# Learned estimates of DFT results for possibly hypothetical materials

compound, space group, system, theory, remark, ionization energy [eV]
MnF2(110) surface, P42/mnm, -, ML-r²SCAN+U, -, 6.30
Ba5P9HO27, P21, (001) surface, ML-DFT (r2SCAN), -, 6.71
Ba17Ge6H2N8(010) surface, Pm, -, ML-DFT (r2SCAN), -, 2.23
C4H13Na5O16P2(11-1) surface, C2/c, -, ML-r²SCAN+rVV10, -, 5.93
Zn2Al2S5(100) surface, P21, -, ML-r²SCAN+rVV10, -, 6.79
Li2NbF6(0001) surface, P-31m, -, ML-DFT (r2SCAN), -, 4.21
Tl2Sn2TeS4, C2/c, (110) surface, ML-r²SCAN+rVV10, -, 5.39
Ba2Cu2HfS5(131) surface, C2/m, -, ML-r²SCAN+rVV10, -, 4.12
Cs2La3V9GeO30, Cmc21, (061) surface, ML-r²SCAN+rVV10, -, 6.94
Fr2S2(111) surface, Cmce, -, ML-DFT (r2SCAN), -, 2.78
NaCuO2(100) surface, P21/m, -, ML-r²SCAN+U+rVV10, -, 5.79
LaB3O6(401) surface, Pca21, -, ML-DFT (r2SCAN), -, 6.73
Al4SiC4(101) surface, Pnnm, -, ML-DFT (r2SCAN), -, 4.19
CsBaBi(112) surface, P4/nmm, -, ML-DFT (r2SCAN), -, 2.55
GaSb, P63mc, (10-10) surface, ML-r²SCAN+rVV10, -, 4.64
SrSn4O8(10-1) surface, P-1, -, ML-DFT (r2SCAN), -, 5.21
K3MoO3(PO4), C2/m, (010) facet, ML-DFT (r2SCAN), -, 4.74
ordered Na0.5Li0.5SnN(110) surface, Pmn21, -, ML-r²SCAN+rVV10, -, 3.69
BaNd2Ga2O7(33-1) surface, Cc, -, ML-DFT (r2SCAN), 4f levels left out, 5.54
La3Ti2BiSe10, Pbcn, (001) surface, ML-r²SCAN+rVV10, -, 5.59
Ga(SH)S(010) surface, Pca21, -, ML-r²SCAN+rVV10, -, 6.48
GaCuO3(01-12) surface, R-3, -, ML-DFT (r2SCAN), -, 6.43
CsK3Er4Zn4Se12, Pmn21, (120) surface, ML-DFT (r2SCAN), 4f levels left out, 4.77
Fr2Te4Mo2Se, Cm, (010) surface, ML-r²SCAN+rVV10, -, 3.88